Estimates from a network trained on simulations for real and hypothetical materials (not simulated directly).

When Ba2InSc2Si (R3m) is calculated with ML-DFT-r2SCAN, the modulus of hydrostatic compression is 29 GPa. We ran ML-DFT-r2SCAN on Au2InMg4 (R-3m) and found that its modulus of hydrostatic compression is 61 GPa. When BaFe2In (R-3m) is calculated with ML-DFT-r2SCAN, the modulus of hydrostatic compression is 41 GPa. When Mn2TiTe6 (C2/m) is calculated with ML-r²SCAN+rVV10, the modulus of hydrostatic compression is 28 GPa. We ran ML-DFT-r2SCAN on O10Zn4Zr3 (Pbca) and found that its modulus of hydrostatic compression is 173 GPa. We ran ML-DFT-r2SCAN on Ag32Ga8Mg35Zn5 (Pmma) and found that its modulus of hydrostatic compression is 68 GPa. We ran ML-DFT-r2SCAN on Cl6Pb2Sr (Pnnm) and found that its modulus of hydrostatic compression is 24 GPa. When As2Fe6MgP2 (Amm2) is calculated with ML-DFT-r2SCAN, the modulus of hydrostatic compression is 99 GPa. When BaBiBS4 (P21/m) is calculated with ML-DFT-r2SCAN, the modulus of hydrostatic compression is 41 GPa. When Ca2Ga3MoPt4 (P-4m2) is calculated with ML-DFT-r2SCAN, the modulus of hydrostatic compression is 127 GPa. When RhTe6W2 (P-31m) is calculated with ML-r²SCAN+rVV10, the modulus of hydrostatic compression is 33 GPa. When B2Pd2Zn (Immm) is calculated with ML-DFT-r2SCAN, the modulus of hydrostatic compression is 170 GPa. We ran ML-DFT-r2SCAN on Ba2Ga3InSi4 (P-4m2) and found that its modulus of hydrostatic compression is 59 GPa. We ran ML-DFT-r2SCAN on ZrRhGa2 (Fm-3m) and found that its modulus of hydrostatic compression is 153 GPa. We ran ML-r²SCAN+U on IrLi4O6Ti (Pc) and found that its modulus of hydrostatic compression is 117 GPa. We ran ML-DFT-r2SCAN on Mn3O8Te (P1) and found that its modulus of hydrostatic compression is 169 GPa.